Approximate values: calculated results with some random noise added.

Approximate r2SCAN+rVV10 with HSE06 band edges | I4/mmm WSi2(110) on a P63mc ZnS(0001)A [4H polytype] substrate (remark: this method failed a lab check: a barrier's change between two metals on one substrate) | Schottky barrier Φp | 1.0 eV
The predicted Schottky barrier Φp for the Al–InP(001) interface (remark: this method failed a lab check: a barrier's change between two contacts on one III–V crystal; this method failed a lab check: a barrier's change between two nitrides or other such compounds on Si or Ge), using approximate r2SCAN with HSE06 band edges, is 0.8 eV.
Q: What is the approximate r2SCAN with HSE06 band edges Schottky barrier Φp for the CaSi–Si(110) interface, with Li segregation (remark: this method failed its lab check)? A: about 0.48 eV.
System: the Zr3Au–3C-SiC(110) interface (remark: this method failed its lab check); functional: approximate r2SCAN with HSE06 band edges; Schottky barrier Φp: 2.2 eV.
Approximate r2SCAN with HSE06 band edges Schottky barrier Φp for the YIn–GaAs(001) interface (remark: this method failed its lab check): about 0.81 eV.
The entry for the TiAl2–β-Ga2O3(010) interface (remark: this method failed its lab check) records the approximate r2SCAN with HSE06 band edges Schottky barrier Φp as 4.07 eV.
In the case of I41md NbAs(001) on P-3m1 BaMg2Bi2(0001) (remark: this method failed a lab check: a barrier's change between two metals on one substrate), the Schottky barrier Φp from approximate r2SCAN+rVV10 with HSE06 band edges is 0.8 eV.
The Schottky barrier Φp that approximate r2SCAN+rVV10 with HSE06 band edges assigns to P63/mmc V2AlC(0001) on a Fm-3m BaO(100) substrate (remark: this method failed a lab check: a barrier's change between two metals on one substrate) is about 3.4 eV.
For Er3Si5 on Si(111), with segregated In (remark: this method failed its lab check; 4f levels left out), the Schottky barrier Φp at the approximate r2SCAN with HSE06 band edges level of theory is 0.6 eV.
The entry for Nb on ZnSe(110) (remark: this method failed a lab check: a barrier's change between two contacts on one III–V crystal; this method failed a lab check: a barrier's change between two nitrides or other such compounds on Si or Ge) records the approximate r2SCAN with HSE06 band edges Schottky barrier Φp as about 1.81 eV.
The approximate r2SCAN+rVV10 with HSE06 band edges functional places the Schottky barrier Φp for I41md NbAs(001) on an I4/mmm Ca2ZnN2(001) substrate (remark: this method failed a lab check: a barrier's change between two metals on one substrate) at 1.55 eV.
When Fddd TiSi2(010) on a P41212 SiO2(101) substrate (remark: this method failed a lab check: a barrier's change between two metals on one substrate) is treated with approximate r2SCAN+rVV10 with HSE06 band edges, the Schottky barrier Φp is about 5.16 eV.
What does approximate r2SCAN+rVV10 with HSE06 band edges give for the Schottky barrier Φp of P6/mmm LaGa2(10-11) on I4/mcm SrS2(112) (remark: this method failed a lab check: a barrier's change between two metals on one substrate)? 1.1 eV.
Applied to ZrCo on 4H-SiC(0001) (remark: this method failed its lab check), approximate r2SCAN with HSE06 band edges gives the Schottky barrier Φp as about 1.65 eV.
Approximate r2SCAN with hybrid band edges valence-band offset ΔEv (barrier for holes) for an a-Si0.9Al0.1O1.95/SiGe3 gate stack (remark: a learned potential made the glass; this method failed its lab check): 4.1 eV.
The approximate r2SCAN with hybrid band edges result for the valence-band offset ΔEv (barrier for holes) of an a-Si0.8Ga0.2O1.9/GaP gate stack (remark: a learned potential made the glass; this method failed its lab check) is 3.53 eV.
For a system consisting of Zr3Ga2 on 3C-SiC(001) (remark: this method failed its lab check), the approximate r2SCAN with HSE06 band edges Schottky barrier Φp is 1.89 eV.
The approximate r2SCAN+rVV10 with HSE06 band edges Schottky barrier Φp for Fd-3m LuIr2(100) on Pnma Sb2S3(100) (remark: this method failed a lab check: a barrier's change between two metals on one substrate) is about 0.17 eV.
